Rough figures, taken from calculations and perturbed at random

At the approximate HSE06 hybrid DFT level, C on O's site next to interstitial H in HfO2 (space group Pca21) shows an association energy for C_{O}^× + H_{i}^• ⇌ (C_{O}–H_{i})^• (positive = bound) of 1.5 eV.
At the approximate HSE06 hybrid DFT level, substitutional Mn on the Ga site adjacent to a missing Ga atom in alpha-gallium mononitride shows a (2−/3−) defect level above the top of the valence band of 2.31 eV.